Task: estimate the ML-DFT (r2SCAN) result for a (0001)-oriented surface of SrScMoO6 (P-31c).
Answer: work function 5.0 eV

Task: estimate the ML-DFT (r2SCAN) result for a (0001)-oriented surface of KHf12Mn17 (P-6m2).
Answer: surface energy 0.7 J/m2

Task: estimate the ML-DFT (r2SCAN) result for Cl in Pd at 600 K.
Answer: free energy of segregation to grain boundaries -0.9 eV

Q: What does ML-DFT (r2SCAN) give for Si26.4Ba7.7Al6.5O38N21.4 glass (remark: a learned potential made the glass)?
A: The static dielectric constant is 9.

Q: What does ML-DFT (r2SCAN) give for a (015)-oriented surface of TiW2Fe (Immm)?
A: The work function is 4.0 eV.

Task: estimate the ML-DFT (r2SCAN) result for norbergite-type Al3BO6.
Answer: formation energy -3.1 eV/atom

Q: What does ML-DFT (r2SCAN) give for a-Al2O3 covered by largely disordered Zn3Zr (remark: a learned potential made the glass; this method failed a lab check)?
A: The effective work function is 3.8 eV.

Task: estimate the ML-hybrid DFT (HSE06) result for the (210) surface of Sr2ZrTiO6 (Fm-3m) (from the bulk band edges).
Answer: ionization potential 6.2 eV

Task: estimate the ML-DFT (r2SCAN) result for BaMg2Hf2O7 (I4/mmm).
Answer: hole mass 1.9 m_e

Q: What does ML-DFT (r2SCAN) give for BaS4O13 (C2/c)?
A: The estimated band gap is 5.9 eV.

Task: estimate the ML-DFT (r2SCAN) result for a (110)-oriented surface of Au2Cr13 (P-1).
Answer: work function 4.1 eV

Q: What does ML-DFT (r2SCAN) give for Si27.8Al10.7B4.3O15.4N41.8 glass (remark: a learned potential made the glass)?
A: The static dielectric constant is 8.